Machine-learning estimates, not calculations

compound & space group & system & theory & remark & result \\
\hline
zircon-type ZrSiO4 & #141 & N_i migration, singly negative & estimated DFT-HSE06 & - & migration barrier 1.49 eV \\
ZnSe & F-43m & C migration by the vacancy mechanism, zinc-blende, on Zn's site, paired with a vacancy of Zn, charge 0 & ML-DFT-r2SCAN & - & migration barrier 2.22 eV \\
2H-MoS2 & - & C-I pair (CS–IS) & ML-estimated DFT-HSE06 & - & E_bind for Fermi level at the conduction band minimum (energy cost of separating the pair) 1.06 eV \\
zircon-type HfSiO4 & - & C-vacancy pair (CSi–VO) & ML-predicted DFT-HSE06 & - & E_bind for (C_Si-Va_O)^{0} formed from C_Si^{0} + Va_O^{0} (energy cost of separating the pair) 0.76 eV \\
tetragonal SrTiO3 & #140 & W_i migration, net charge +4 & ML-estimated DFT-HSE06 & - & migration barrier 2.82 eV \\
cassiterite (SnO2) & - & Al-Li pair (Al_Sn–Li_i) & estimated DFT-HSE06 & shallow levels aren't counted & charge-state transition level (+/0) referenced to the VBM 0.35 eV \\
Si & - & diffusion of the Nb_Si-Va_Si complex, net charge 0 & ML-predicted DFT-r2SCAN & - & migration barrier 2.06 eV \\
monoclinic HfO2 & P21/c & Sn on Hf's site next to interstitial N & ML-predicted DFT-HSE06 & - & E_bind for Fermi level in the middle of the gap (energy cost of separating the pair) 0.22 eV \\
β-Si3N4 & - & O-Be pair (O_N–Be_i) & ML-estimated DFT-HSE06 & - & E_bind for (O_N-Be_i)^{3-} formed from O_N^{3-} + Be_i^{0} (energy cost of separating the pair) 1.79 eV \\
garnet Y3Al5O12 & #230 & diffusion of the S_O-Va_O complex, net charge 0 & estimated DFT-HSE06 & - & migration barrier 3.72 eV \\
alpha-quartz SiO2 & - & Sr-O pair (Sr_Si–O_i) & surrogate DFT-HSE06 & shallow levels aren't counted & charge-state transition level (-/2-) under the CBM 3.48 eV \\
CdTe & - & Br-Si pair (BrTe–SiCd) & ML-DFT-HSE06 & - & E_bind for neutral pair from neutral constituents (energy cost of separating the pair) 0.6 eV \\
β-Ga2O3 & - & B-Hf pair (BGa–HfGa) & surrogate DFT-HSE06 & - & E_bind for (B_Ga-Hf_Ga)^{+} formed from B_Ga^{0} + Hf_Ga^{+} (energy cost of separating the pair) 0.19 eV \\
MgO & - & F-Mn pair (F_i–Mn_i) & ML-estimated DFT-HSE06 & - & E_bind for (F_i-Mn_i)^{2+} formed from F_i^{-} + Mn_i^{3+} (energy cost of separating the pair) 1.76 eV \\
4H-SiC & #186 & Be-Pd pair (BeSi–PdC) & ML-DFT-HSE06 & shallow levels aren't counted & charge-state transition level (2+/+) under the CBM 2.53 eV \\
α-Al2O3 & - & Li-F pair (Li_Al–F_i) & ML-DFT-HSE06 & shallow levels aren't counted & charge-state transition level (-/2-) referenced to the VBM 2.14 eV \\
sinoite (Si2N2O) & - & Cl-F pair (Cl_O–F_i) & estimated DFT-HSE06 & shallow levels aren't counted & charge-state transition level (0/2-) under the CBM 1.58 eV \\
ZnO & - & Cl-Nb pair (ClO–NbZn) & surrogate DFT-HSE06 & - & E_bind for Fermi level at the valence band maximum (energy cost of separating the pair) -1.56 eV \\
C & Fd-3m & Cr on C's site next to S on C's site & ML-DFT-HSE06 & - & E_bind for (Cr_C-S_C)^{0} formed from Cr_C^{0} + S_C^{0} (energy cost of separating the pair) 2 eV \\
HfZrO4 & #7 & Cr-O pair (Cr_i–O_i), an ordered alloy & estimated DFT-HSE06 & shallow levels aren't counted & charge-state transition level (2-/3-) referenced to the VBM 5.1 eV \\
cubic Y2O3 & #206 & In-Mg pair (InY–MgY) & estimated DFT-HSE06 & - & E_bind for (In_Y-Mg_Y)^{0} formed from In_Y^{0} + Mg_Y^{0} (energy cost of separating the pair) 0.22 eV \\
Ge & - & Ru_i migration, singly positive & estimated DFT-HSE06 & - & migration barrier 0.63 eV \\
wurtzite BeO & P63mc & Si on Be's site next to interstitial N & surrogate DFT-HSE06 & - & E_bind for (Si_Be-N_i)^{+} formed from Si_Be^{2+} + N_i^{-} (energy cost of separating the pair) 2.55 eV \\
alpha-quartz GeO2 & P3121 & Al on Ge's site next to interstitial K & ML-predicted DFT-HSE06 & - & E_bind for neutral pair from neutral constituents (energy cost of separating the pair) 4.97 eV \\
tetragonal SnO & - & Cl-F pair (ClO–FO) & ML-estimated DFT-HSE06 & - & E_bind for (Cl_O-F_O)^{2+} formed from Cl_O^{+} + F_O^{+} (energy cost of separating the pair) -0.12 eV \\
h-BN & P63/mmc & As on B's site next to Sc on B's site & ML-estimated DFT-HSE06 & - & E_bind for (As_B-Sc_B)^{2+} formed from As_B^{2+} + Sc_B^{0} (energy cost of separating the pair) 0.38 eV \\
cubic BAs & F-43m & Cl on As's site next to O on As's site & ML-DFT-HSE06 & - & E_bind for (Cl_As-O_As)^{+} formed from Cl_As^{+} + O_As^{0} (energy cost of separating the pair) 1.15 eV \\
baddeleyite (ZrO2) & - & Si-Y pair (SiO–YZr) & ML-predicted DFT-HSE06 & shallow levels aren't counted & charge-state transition level (+/0) referenced to the VBM 3.15 eV \\
fluorite-type CaF2 & #225 & La_i migration, triply positive & estimated DFT-r2SCAN & - & migration barrier 2.92 eV \\
AlN & P63mc & O migration by the interstitial mechanism, wurtzite, charge +2 & ML-estimated DFT-r2SCAN & - & migration barrier 2.18 eV \\
2H-WS2 & P63/mmc & Br on S's site next to Cl on S's site & ML-estimated DFT-HSE06 & shallow levels aren't counted & charge-state transition level (2+/+) referenced to the VBM 0.74 eV \\
TiN & - & diffusion of the Sn_N-Va_N complex & ML-estimated DFT-r2SCAN & - & migration barrier 4.18 eV \\